GaAlZr [Cmcm]
functional: ML-DFT-r2SCAN
stiffness coefficient c13: 65 GPa

ZrCoGa2 [P4/mmm]
functional: ML-DFT-r2SCAN
electronic density of states at the Fermi level N(EF): 0.443 per eV per atom

Ba5V2N6 [C2/c]
functional: ML-DFT-r2SCAN
characteristic Debye temperature Θ: 274 K

C16H18BrN3S [P-1]
functional: ML-r2SCAN+rVV10
estimated minimum direct energy gap: 3.14 eV

MoBi2O3 [P4/mmm]
functional: ML-DFT-PBEsol
Young's modulus: 94 GPa

Sr2Ga5AgPRu2Au3 [P4/mmm]
functional: ML-DFT-r2SCAN
reflectance at the dip: 45.4 %

ZnTiZr3N3 [Amm2]
functional: ML-DFT-r2SCAN
ε2^inter(1 eV): 34.5

NaLi2Sn3F18 [R-3]
functional: ML-DFT-r2SCAN
Debye temperature ΘD based on the mean phonon frequency ⟨ω⟩: 504 K